# Estimates from a network trained on simulations for materials that may not exist

triclinic BiZnHf$_{2}$Ti$_{3}$NbO$_{16}$ (P-1) by ML-r2SCAN+rVV10 shifted to the HSE06 gap → birefringence at 589 nm 0.155
monoclinic Ti$_{5}$Si$_{2}$P$_{3}$O$_{25}$ (C2/m) by ML-r2SCAN+U shifted to the HSE06 gap → birefringence at 589 nm 0.134
orthorhombic Li$_{4}$Ga$_{2}$Cu$_{2}$Te$_{2}$S$_{11}$ (Pmn2$_{1}$) by ML-r2SCAN shifted to the HSE06 gap → birefringence at 589 nm 0.54
Sn3O2(OH)Cl (Pmc21) by ML-r2SCAN+rVV10 shifted to the HSE06 gap → birefringence at 589 nm 0.109
monoclinic Li$_{2}$TlInS$_{4}$ (C2) by ML-r2SCAN shifted to the HSE06 gap → birefringence at 589 nm 0.043
monoclinic manganese metavanadate (C2/m) by ML-r2SCAN+U shifted to the HSE06 gap → birefringence at 589 nm 0.38
orthorhombic Ba$_{2}$NbO$_{3}$N (Immm) by ML-r2SCAN shifted to the HSE06 gap → birefringence at 589 nm 0.80
hexagonal Ba$_{4}$Al$_{2}$O$_{7}$ (P6$_{3}$/mmc) by ML-r2SCAN shifted to the HSE06 gap → birefringence at 589 nm 0.0085
TmVO3 (P63cm) by ML-r2SCAN+U shifted to the HSE06 gap → birefringence at 589 nm 0.123
tetragonal Na$_{2}$HgSiTe$_{4}$ (I-42m) by ML-r2SCAN+rVV10 shifted to the HSE06 gap → birefringence at 589 nm 0.60
monoclinic RbSnAsO$_{4}$ (P2$_{1}$/m) by ML-r2SCAN shifted to the HSE06 gap → birefringence at 589 nm 0.084
tetragonal Ag$_{2}$MnSiSe$_{4}$ (I-42m) by ML-r2SCAN shifted to the HSE06 gap → birefringence at 589 nm 0.126
orthorhombic HfThN$_{2}$Br$_{2}$ (Pmm2) by ML-r2SCAN+rVV10 shifted to the HSE06 gap → birefringence at 589 nm 0.25
triclinic vanadium pentoxide (P1) by ML-r2SCAN+rVV10 shifted to the HSE06 gap → birefringence at 589 nm 0.231
monoclinic ZnSnGe$_{2}$O$_{6}$ (C2/c) by ML-r2SCAN+U shifted to the HSE06 gap → birefringence at 589 nm 0.098
trigonal SnAt$_{2}$ (P3m1) by ML-r2SCAN shifted to the HSE06 gap+SOC → birefringence at 589 nm 0.29
trigonal Cr$_{4}$V$_{2}$O$_{9}$ (P-3c1) by ML-r2SCAN+U shifted to the HSE06 gap → birefringence at 589 nm 0.050
triclinic Ca$_{3}$Fe$_{7}$O$_{20}$ (P-1) by ML-r2SCAN shifted to the HSE06 gap → birefringence at 589 nm 0.73
PrVO4 (I41/amd) by ML-r2SCAN shifted to the HSE06 gap → birefringence at 589 nm 0.186
monoclinic MgIr$_{2}$Sn$_{4}$O$_{12}$ (C2) by ML-r2SCAN+U shifted to the HSE06 gap → birefringence at 589 nm 0.162
trigonal KMgInBr$_{6}$ (P-31c) by ML-r2SCAN+rVV10 shifted to the HSE06 gap → birefringence at 589 nm 0.0189
InGa2BiS6 (Cmcm) by ML-r2SCAN+rVV10 shifted to the HSE06 gap → birefringence at 589 nm 0.146
LiBiMo3O8 (P3m1) by ML-r2SCAN+U shifted to the HSE06 gap → birefringence at 589 nm 0.42
TlSn2Br5 (I4/mcm) by ML-r2SCAN+rVV10 shifted to the HSE06 gap → birefringence at 589 nm 0.119
Cs2KNi2F7 (I4/mmm) by ML-r2SCAN+U shifted to the HSE06 gap → birefringence at 589 nm 0.0026
monoclinic Na$_{3}$Gd$_{2}$InS$_{6}$ (C2/m) by ML-r2SCAN shifted to the HSE06 gap → birefringence at 589 nm 0.149
rhombohedral Cu$_{3}$Co$_{3}$Te$_{2}$O$_{12}$ (R-3) by ML-r2SCAN+U → birefringence at 589 nm 0.094
Rb2LiAsO4 (Cmc21) by ML-r2SCAN shifted to the HSE06 gap → birefringence at 589 nm 0.0082
triclinic NH$_{4}$Co(HAsO$_{4}$)$_{2}$ (P-1) by ML-r2SCAN+U shifted to the HSE06 gap → birefringence at 589 nm 0.041
rhombohedral Li$_{3}$EuTa$_{2}$Fe$_{2}$Cu$_{2}$O$_{8}$ (R3) by ML-r2SCAN+U shifted to the HSE06 gap → birefringence at 589 nm 0.230
triclinic Ba$_{7}$Ca$_{7}$ScBiS$_{17}$ (P1) by ML-r2SCAN shifted to the HSE06 gap+SOC → birefringence at 589 nm 0.036
monoclinic AlCd$_{2}$Ga$_{7}$P$_{8}$Se$_{2}$ (C2/m) by ML-r2SCAN shifted to the HSE06 gap → birefringence at 589 nm 0.054